Surrogate-model predictions

{"compound": "film of tetragonal IrO2(100) on cubic KZnF3(100)", "method": "ML-r2SCAN+rVV10", "remark": "this method failed a lab check: work of separation", "work of interfacial separation [J/m^2]": 1.13}
{"compound": "film of cubic Ti3AlN(100) on cubic ZnS(110)", "method": "ML-r2SCAN+rVV10", "remark": "this method failed a lab check: work of separation", "work of interfacial separation [J/m^2]": 1.36}
{"compound": "P-3m1 Mg3Sb2(10-11) on Fm-3m Mg2Sn(111)", "method": "ML-r2SCAN+rVV10", "work of interfacial separation [J/m^2]": 0.93}
{"compound": "film of hexagonal La(0001) on cubic VRh3(100)", "method": "ML-r2SCAN+rVV10", "work of interfacial separation [J/m^2]": 3.76}
{"compound": "film of cubic SrPd2(111) on hexagonal Zr3Al3C5(0001)", "method": "ML-r2SCAN+rVV10", "work of interfacial separation [J/m^2]": 2.43}
{"compound": "film of cubic NbN(100) on cubic ZnRh2O4(100)", "method": "ML-r2SCAN+rVV10", "remark": "this method failed a lab check: work of separation", "work of interfacial separation [J/m^2]": 3.13}
{"compound": "Tl(0001)–HfN(001) interface", "method": "ML-r2SCAN+rVV10", "remark": "this method has passed no lab check, and failed one on pairs that react", "work of separation (WoS) [J/m^2]": 1.44}
{"compound": "film of tetragonal MgF2(110) on orthorhombic Ag2GeS3(010)", "method": "ML-r2SCAN+rVV10", "work of interfacial separation [J/m^2]": 0.59}
{"compound": "P4/mmm Sr2Nb5O9(001) on I4/mmm Pt2Si(100)", "method": "ML-r2SCAN+rVV10", "work of interfacial separation [J/m^2]": 1.7}
{"compound": "film of tetragonal Ga2Te5(100) on trigonal AgScSe2(0001)", "method": "ML-r2SCAN+rVV10", "work of interfacial separation [J/m^2]": 0.65}
{"compound": "Im-3m Na(110) on Fm-3m Rb2Te(110)", "method": "ML-r2SCAN+rVV10", "remark": "this method failed a lab check: work of separation", "work of interfacial separation [J/m^2]": 0.28}
{"compound": "Al(111)–Si-terminated Ti3SiC2(0001) interface", "method": "ML-r2SCAN+rVV10", "remark": "this method has passed no lab check, and failed one on pairs that react", "work of separation (WoS) [J/m^2]": 2.3}
{"compound": "film of tetragonal Sn(110) on orthorhombic RuGa2(001)", "method": "ML-r2SCAN+rVV10", "remark": "this method failed a lab check: work of separation", "work of interfacial separation [J/m^2]": 2.1}
{"compound": "Sc(0001)–ReB2(10−10) interface", "method": "ML-r2SCAN+rVV10", "remark": "this method has passed no lab check, and failed one on pairs that react", "work of separation (WoS) [J/m^2]": 5}
{"compound": "film of tetragonal In(001) on orthorhombic Rh2O3(100)", "method": "ML-r2SCAN+rVV10", "remark": "this method failed a lab check: work of separation", "work of interfacial separation [J/m^2]": 2.06}
{"compound": "film of hexagonal Tb(10-11) on orthorhombic ZrSi2(021)", "method": "ML-r2SCAN+rVV10", "work of interfacial separation [J/m^2]": 3}
{"compound": "film of tetragonal Pt2Si(101) on hexagonal Sc5Si3(0001)", "method": "ML-r2SCAN+rVV10", "work of interfacial separation [J/m^2]": 3.38}
{"compound": "film of hexagonal LiO(10-12) on tetragonal PbClF(001)", "method": "ML-r2SCAN+rVV10", "work of interfacial separation [J/m^2]": 0.76}
{"compound": "film of cubic LiZn(110) on tetragonal IrO2(110)", "method": "ML-r2SCAN+rVV10", "work of interfacial separation [J/m^2]": 3.2}
{"compound": "film of tetragonal YSi2(001) on cubic ThRh3(110)", "method": "ML-r2SCAN+rVV10", "work of interfacial separation [J/m^2]": 4.8}
{"compound": "film of hexagonal Ti2InN(0001) on rhombohedral MgPSe3(0001)", "method": "ML-r2SCAN+rVV10", "remark": "this method failed a lab check: work of separation", "work of interfacial separation [J/m^2]": 3.35}
{"compound": "Pm-3m TmTl(110) on F-43m TbNiSb(100)", "method": "ML-r2SCAN+rVV10", "remark": "this method failed a lab check: work of separation", "work of interfacial separation [J/m^2]": 1.97}
{"compound": "P63/mmc Cd(0001) on I4/mcm Nb5Ge3(101)", "method": "ML-r2SCAN+rVV10", "work of interfacial separation [J/m^2]": 2.18}
{"compound": "film of 6H SiC(0001)B on rhombohedral LiRhO2(0001)", "method": "ML-r2SCAN+rVV10", "work of interfacial separation [J/m^2]": 2.15}